Estimated by a model fitted to DFT

Calculations on Fm-3m Ag(110) on Pm-3m NdCd(110) with ML-predicted r2SCAN+rVV10 yield an ideal work of separation (W_sep) of 2.03 J/m².
With ML-predicted r2SCAN+rVV10, we obtain for P41212 SiO2(100) on Fm-3m CaO(100) an ideal work of separation (W_sep) of 2.34 J/m².